Surrogate-model predictions

{"formula": "calcium fluoride (CaF₂)", "sg": "#225", "case": "diffusion of calcium-site zirconium via calcium vacancies, fluorite-type, q = 0", "xc": "ML-predicted HSE06", "migration barrier [eV]": 2.82}
{"formula": "silicon (Si)", "sg": "#227", "case": "interstitial hafnium (Hfᵢ) diffusion, diamond-cubic, q = +2", "xc": "surrogate r2SCAN", "migration barrier [eV]": 1.99}
{"formula": "ordered Hf₀.₅Zr₀.₅O₂", "sg": "#7", "case": "interstitial silicon (Siᵢ) diffusion, ordered ferroelectric, q = 0", "xc": "ML-predicted r2SCAN", "migration barrier [eV]": 1.29}
{"formula": "cadmium telluride (CdTe)", "sg": "#216", "case": "interstitial platinum (Ptᵢ) diffusion, zinc-blende, q = +1", "xc": "ML-HSE06", "migration barrier [eV]": 0.59}
{"formula": "disilicon dinitride oxide (Si₂N₂O)", "sg": "#36", "case": "interstitial rhenium (Reᵢ) diffusion, orthorhombic, q = +2", "xc": "ML-predicted HSE06", "migration barrier [eV]": 0.89}
{"formula": "Cu2O", "sg": "Pn-3m", "case": "Ag migration by the interstitial mechanism, cuprite, charge +2", "xc": "ML-predicted r2SCAN", "migration barrier [eV]": 0.29}
{"formula": "aluminum arsenide (AlAs)", "sg": "#216", "case": "interstitial tungsten (Wᵢ) diffusion, zinc-blende, q = +1", "xc": "ML-predicted r2SCAN", "migration barrier [eV]": 1.47}
{"formula": "zinc(II) selenide (ZnSe)", "sg": "#216", "case": "interstitial cobalt (Coᵢ) diffusion, zinc-blende, q = +2", "xc": "ML-estimated HSE06", "migration barrier [eV]": 0.54}
{"formula": "yttria (Y₂O₃)", "sg": "#206", "case": "interstitial phosphorus (Pᵢ) diffusion, bixbyite, q = +5", "xc": "ML-estimated HSE06", "migration barrier [eV]": 3.03}
{"formula": "gallium(III) nitride (GaN)", "sg": "#186", "case": "interstitial bismuth (Biᵢ) diffusion, wurtzite, q = +3", "xc": "estimated r2SCAN", "migration barrier [eV]": 1.6}
{"formula": "zinc(II) oxide (ZnO)", "sg": "#186", "case": "interstitial silicon (Siᵢ) diffusion, wurtzite, q = +2", "xc": "estimated HSE06", "migration barrier [eV]": 1.1}
{"formula": "BeO", "sg": "P63mc", "case": "Au migration by the interstitial mechanism, wurtzite, charge -1", "xc": "surrogate r2SCAN", "migration barrier [eV]": 0.96}
{"formula": "tungsten diselenide (WSe₂)", "sg": "#194", "case": "interstitial fluorine (Fᵢ) diffusion, bulk 2H, q = +1", "xc": "estimated HSE06", "migration barrier [eV]": 1.71}
{"formula": "gallium(III) arsenide (GaAs)", "sg": "#216", "case": "interstitial tungsten (Wᵢ) diffusion, zinc-blende, q = +2", "xc": "ML-predicted r2SCAN", "migration barrier [eV]": 1.26}
{"formula": "silicon nitride (Si₃N₄)", "sg": "#176", "case": "interstitial chromium (Crᵢ) diffusion, β-phase, q = +3", "xc": "ML-r2SCAN", "migration barrier [eV]": 0.51}
{"formula": "ZnS", "sg": "F-43m", "case": "Re migration by the interstitial mechanism, zinc-blende, charge +1", "xc": "estimated r2SCAN", "migration barrier [eV]": 1.19}
{"formula": "lanthana (La₂O₃)", "sg": "#164", "case": "interstitial bromine (Brᵢ) diffusion, hexagonal, q = -1", "xc": "estimated r2SCAN", "migration barrier [eV]": 0.9}
{"formula": "zinc telluride (ZnTe)", "sg": "#216", "case": "diffusion of zinc-site niobium via zinc vacancies, zinc-blende, q = +1", "xc": "ML-HSE06", "migration barrier [eV]": 1.61}
{"formula": "hafnium orthosilicate (HfSiO₄)", "sg": "#141", "case": "interstitial barium (Baᵢ) diffusion, zircon-type, q = +2", "xc": "surrogate r2SCAN", "migration barrier [eV]": 0.6}
{"formula": "yttrium trifluoride (YF₃)", "sg": "#62", "case": "interstitial germanium (Geᵢ) diffusion, orthorhombic, q = +2", "xc": "estimated r2SCAN", "migration barrier [eV]": 1.49}
{"formula": "indium(III) phosphide (InP)", "sg": "#216", "case": "interstitial chromium (Crᵢ) diffusion, zinc-blende, q = 0", "xc": "ML-r2SCAN", "migration barrier [eV]": 0.78}
{"formula": "GaP", "sg": "F-43m", "case": "N migration by the interstitial mechanism, zinc-blende, charge 0", "xc": "ML-r2SCAN", "migration barrier [eV]": 1.33}
{"formula": "hafnia (HfO₂)", "sg": "#14", "case": "interstitial tungsten (Wᵢ) diffusion, monoclinic, q = +6", "xc": "ML-estimated r2SCAN", "migration barrier [eV]": 2.37}
{"formula": "tantalum monocarbide (TaC)", "sg": "#225", "case": "diffusion of carbon-site phosphorus via carbon vacancies, rock-salt", "xc": "ML-predicted r2SCAN", "migration barrier [eV]": 4.96}